Machine-learning estimates, not calculations

surrogate r2SCAN+rVV10 run on Rh(111)/Zr-terminated Zr₂SnC(0001) stack (remark: this method has passed no lab check, and failed one on pairs that react) finished: interface separation energy = 5.4 J m-2
surrogate r2SCAN+rVV10 run on LaPb₃(111) (Pm3̄m) with a Bi₂Ru₂O₇(111) (Fd3̄m) overlayer finished: work of separation per unit area = 2 J m-2
surrogate r2SCAN+rVV10 run on YGe(010) (Cmcm) with a ZrAl₃(101) (I4/mmm) overlayer finished: work of separation per unit area = 2.2 J m-2
surrogate r2SCAN+rVV10 run on TlSbTe₂(011̄2) (R3̄m) with a Ba₂ZnN₂(101) (I4/mmm) overlayer finished: work of separation per unit area = 0.4 J m-2
surrogate r2SCAN+rVV10 run on Bi₂Te₃(0001) (R3̄m) with a Ti₃SiC₂(0001) (P6₃/mmc) overlayer (remark: this method failed a lab check: work of separation) finished: work of separation per unit area = 2.6 J m-2
surrogate r2SCAN+rVV10 run on YAlO₃(001) (Pnma) with a LaRh₂(110) (Fd3̄m) overlayer (remark: this method failed a lab check: work of separation) finished: work of separation per unit area = 1.7 J m-2
surrogate r2SCAN+rVV10 run on InTaO₄(111̄) (P2/c) with a Pt₂Ge(101̄0) (P6̄2m) overlayer (remark: this method failed a lab check: work of separation) finished: work of separation per unit area = 1.4 J m-2
surrogate r2SCAN+rVV10 run on PdCu₃(100) (Pm3̄m) with a Ti₆Ge₅(010) (Ibam) overlayer finished: work of separation per unit area = 3.3 J m-2
surrogate r2SCAN+rVV10 run on AlN(112̄0) (P6₃mc) with a Hf₅Te₄(100) (I4/m) overlayer (remark: this method failed a lab check: work of separation) finished: work of separation per unit area = 0.8 J m-2
surrogate r2SCAN+rVV10 run on Cu₃TaTe₄(100) (P4̄3m) with a Nb(100) (Im3̄m) overlayer (remark: this method failed a lab check: work of separation) finished: work of separation per unit area = 1.8 J m-2
surrogate r2SCAN+rVV10 run on P63/mmc Ti2AlN(0001) on I4/mmm TiGa3(001) finished: work of separation per unit area = 4.5 J m-2
surrogate r2SCAN+rVV10 run on YB₂(101̄0) (P6/mmm) with a TmTl(111) (Pm3̄m) overlayer finished: work of separation per unit area = 3.3 J m-2